Neural-network predictions (not simulated directly).

Co(0001) on MgTiO3(10−14) (ilmenite structure) / ML-r2SCAN+rVV10 with HSE06 band edges / electron barrier 1.20 eV